Estimates only: a machine-learned model predicted what each named method would give, and no value below is a calculation or measurement. Some random noise has been added.

In the estimated r²SCAN description of substitutional carbon at the interface of Ni2Si (Co2Si type) on Ge(111) (remark: an idealized interface), the dopant segregation energy is about -0.43 eV.
System: the C_{i}–N_{i} center in cubic CdTe; functional: estimated HSE; binding energy for neutral pair from neutral constituents (> 0 is attractive): 4.1 eV.
Within the estimated r²SCAN+rVV10 approximation, the relaxed film-substrate work of separation for Re(0001) bonded to Ta-terminated Ta2B(001) (CuAl2 type) with 5.0 atoms/nm² of sulfur in between (remark: this method has passed no lab check, and failed one on pairs that react) takes the value 2.7 J m-2.
Checked the estimated HSE incremental interstitial binding energy for the defect in diamond cubic Si (Fd-3m) made by adding an interstitial carbon atom to the vacancy-centred Be2V cluster (remark: all defects neutral) and got 4.8 eV.
